Machine-learning estimates, not calculations

film of cubic SrMg(110) on tetragonal molybdenum dioxide (001) by surrogate r²SCAN+rVV10 → work of separation 1.93 J/m²
film of hexagonal scandium monotelluride (10-13) on orthorhombic iridium monosilicide (010) by surrogate r²SCAN+rVV10 → work of separation 2.68 J/m²
Cmcm TiSi2(010) on P43212 ZnP2(001) by surrogate r²SCAN+rVV10 (remark: this method failed a lab check: work of separation) → work of separation 1.82 J/m²
film of trigonal lanthanum oxysulfide (0001) on cubic carbon(110) by surrogate r²SCAN+rVV10 → work of separation 1.68 J/m²
film of CrB-type nickel monoboride (111) on tetragonal CuBSe2(101) by surrogate r²SCAN+rVV10 (remark: this method failed a lab check: work of separation) → work of separation 1.3 J/m²
film of rhombohedral indium fluoride (10-14) on tetragonal copper aluminum disulfide (110) by surrogate r²SCAN+rVV10 → work of separation 1.36 J/m²
Fm-3m CoSi2(110) on Cmcm ZrSi2(021) by surrogate r²SCAN+rVV10 → work of separation 2.92 J/m²
film of L12 HfIr3(100) on tetragonal tellurium dioxide (100) by surrogate r²SCAN+rVV10 (remark: this method failed a lab check: work of separation) → work of separation 3.07 J/m²
film of tetragonal barium hydride iodide (001) on rhombohedral indium monoselenide (0001) by surrogate r²SCAN+rVV10 → work of separation 0.18 J/m²
La(001) on WC-ended W2C(110) (ζ-Fe2N structure) by surrogate r²SCAN+rVV10 (remark: this method has passed no lab check, and failed one on pairs that react) → work of separation 3.28 J/m²
film of cubic scandium monoselenide (100) on tetragonal BaNb4O6(001) by surrogate r²SCAN+rVV10 → work of separation 1.32 J/m²
film of rhombohedral SrZrN2(10-14) on rhombohedral aluminum fluoride (11-20) by surrogate r²SCAN+rVV10 → work of separation 0.69 J/m²
P63/mmc Ta3AlC2(0001) on Fddd Ag2SeO4(001) by surrogate r²SCAN+rVV10 (remark: this method failed a lab check: work of separation) → work of separation 5.46 J/m²
film of cubic rubidium bromide (110) on orthorhombic barium chloride (100) by surrogate r²SCAN+rVV10 → work of separation 0.32 J/m²
film of zircon-type gadolinium vanadate (110) on hexagonal aluminum nitride (10-10) by surrogate r²SCAN+rVV10 → work of separation 1.3 J/m²
film of antiperovskite Ti3InN(111) on CsCl-type HoHg(111) by surrogate r²SCAN+rVV10 → work of separation 2.73 J/m²
film of hexagonal scandium diboride (11-20) on rhombohedral manganese titanate (01-12) by surrogate r²SCAN+rVV10 (remark: this method failed a lab check: work of separation) → work of separation 2.44 J/m²
film of orthorhombic BiTi8O7(010) on orthorhombic tin sesquisulfide (001) by surrogate r²SCAN+rVV10 (remark: this method failed a lab check: work of separation) → work of separation 0.86 J/m²
P42/mnm SnO2(101) on Fm-3m Mg2Sn(111) by surrogate r²SCAN+rVV10 → work of separation 1.81 J/m²
P4/nmm HfSiS(001) on Pca21 HfO2(100) by surrogate r²SCAN+rVV10 (remark: this method failed a lab check: work of separation) → work of separation 1.85 J/m²
film of hexagonal Ti2GaC(0001) on bcc tungsten(100) by surrogate r²SCAN+rVV10 → work of separation 4.73 J/m²
Fm-3m Pb(110) on I41/amd Zr9S2(101) by surrogate r²SCAN+rVV10 → work of separation 2.4 J/m²
film of cubic erbium antimonide (100) on silicon carbide (100) [F-43m] by surrogate r²SCAN+rVV10 (remark: this method failed a lab check: work of separation) → work of separation 3 J/m²
film of hexagonal LaCu2(10-10) on bcc potassium(111) by surrogate r²SCAN+rVV10 → work of separation 1.04 J/m²